These calculated values have been blurred a little, so none is exact

Ca on Ga's site next to In on Ga's site in β-Ga2O3 was studied in approximate HSE06, where its location of ε(+1/0) above the valence band edge equals 0.21 eV.
A complex of C on the N site and substitutional Si on the Al sublattice in wurtzite AlN (space group P63mc) was studied in approximate HSE06, where its energy lowering upon pairing, C_N(-1) + Si_Al(+1) → C_N–Si_Al(0) equals 1.28 eV.
A complex of substitutional Ge on the Si sublattice and an O atom occupying a C site in 4H-SiC (space group P63mc) was studied in approximate HSE06, where its pair binding energy for a Fermi level at mid-gap equals -0.11 eV.
A complex of Si replacing a B atom and an extra, interstitial H atom in bulk hexagonal BN was studied in approximate HSE06, where its position of the +2/0 level above the VBM equals 1.31 eV.
Within approximate HSE06, Ge on Zr's site next to Nb on Zr's site in monoclinic ZrO2 (space group P21/c) is found to have an energy of the +1/-1 transition below the conduction band bottom of 1.49 eV.
A nearest-neighbor pair of a vacancy on the Zn site and a vacancy on the O site in wurtzite ZnO (space group P63mc) was studied in approximate HSE06, where its binding energy of the pair in charge state 0 equals 2.78 eV.
Silicon migration by the interstitial mechanism in BAs (space group F-43m) (zinc-blende, charge +2) was studied in approximate HSE06 (remark: In r2SCAN a form with the displaced host atom further from the guest, or the host further rearranged, lies up to 0.8 eV below the lowest compact form), where its activation energy for migration (in all three dimensions) equals 2.06 eV.
Within approximate r2SCAN, vacancy-mediated Nb diffusion in HfO2 (space group P21/c) (monoclinic, on Hf's site, paired with a vacancy of Hf, charge -3) is found to have a long-range migration barrier (along [0 0 1]) of 3 eV.
Mobile interstitial He in charge state 0 in SiGe, ordered as zinc blende (the real alloy is random) was studied in approximate HSE06, where its hopping barrier for long-range diffusion (in all three dimensions) equals 0.86 eV.
Within approximate HSE06, the Sr-on-Hf substitution in the first coordination shell of W on the Hf sublattice in HfZrO4 (space group Pc) (an ordered alloy) (remark: some electrons of Sr_Hf–W_Hf(-5) may be the host's own; Sr_Hf–W_Hf(-5) may not be converged; some electrons of W_Hf(-3) may be the host's own) is found to have a complex binding energy for total charge -5 of -0.27 eV.
Within approximate HSE06, the nearest-neighbour pair of Ge substituting for Si and one Ti atom in place of a host Si atom in beta-Si3N4 (remark: Ge_Si–Ti_Si(-3) has rearranged away from the named sites; some electrons of Ge_Si–Ti_Si(-3) may be the host's own) is found to have a charge transition level (-1/-3) below the conduction band minimum of 0.48 eV.
Within approximate HSE06, substitutional Al on the La sublattice paired with Sr in place of one La atom in hexagonal La2O3 is found to have a neutral complex dissociation energy of 0.61 eV.